formula, symmetry, system, functional, remark, result
CaAl2O4, P21/m, "Si on Al's site, in the growth that favours it most", ML-r2SCAN with HSE06 band edges, further charges may be stable, defect formation energy at mid-gap 0.7 eV
FrS3, P-1, "vacancy on the S sublattice, in the growth that favours it most", ML-r2SCAN+rVV10 with HSE06 band edges, further charges may be stable, defect formation energy at mid-gap 0.3 eV
PbSnO3, Pbam, H interstitial, "an ML model of the study of a defect (r2SCAN, against HSE06's band edges)", further charges may be stable, "energy of formation of the defect with the Fermi energy at the gap centre, in the growth limit that favours it 0.4 eV"
Sr3La3Zr2Au3Se6S7, Cmcm, "vacancy on the Au sublattice, in the growth that favours it most", ML-r2SCAN+rVV10 with HSE06 band edges, further charges may be stable, defect formation energy at mid-gap 0.1 eV
Cu4O(PO4)2, Pnma, "Zn-on-Cu substitution, in the growth that favours it most", ML-r2SCAN with HSE06 band edges, further charges may be stable, defect formation energy at mid-gap 0.9 eV
ZnInAsSe, R3m, As antisite on the Se site, "an ML model of the study of a defect (r2SCAN+rVV10, against HSE06's band edges)", further charges may be stable, "energy of formation of the defect with the Fermi energy at the gap centre, in the growth limit that favours it 0.0 eV"
RhSiSe3, R-3, interstitial H, "an ML model of the study of a defect (r2SCAN+rVV10, against HSE06's band edges)", further charges may be stable, "energy of formation of the defect with the Fermi energy at the gap centre, in the growth limit that favours it 1.6 eV"
Al2In7Se8, P21/c, interstitial Zn, "an ML model of the study of a defect (r2SCAN+rVV10, against HSE06's band edges)", further charges may be stable, "energy of formation of the defect with the Fermi energy at the gap centre, in the growth limit that favours it 1.0 eV"